Compound	Symmetry	Theory	Transverse sound speed [km/s]
BaNiP2O7	P-1	ML-r²SCAN+U	2.86
Hf<sub>4</sub>AuGeC<sub>2</sub>	P-6m2, #187	ML-DFT (r2SCAN)	2.50
La<sub>4</sub>Zn<sub>3</sub>Au	Pmm2, #25	ML-DFT (r2SCAN)	1.33
YNiAl	Pnma	ML-DFT (r2SCAN)	2.64
VFeN	P-62m	ML-DFT (r2SCAN)	4.50
scandium oxide hydroxide	Pnma, #62	ML-DFT (r2SCAN)	4.37
boron bismuthide	C2/m, #12	ML-DFT (r2SCAN)	1.48
Ca2MgIn	Cmcm	ML-DFT (r2SCAN)	2.65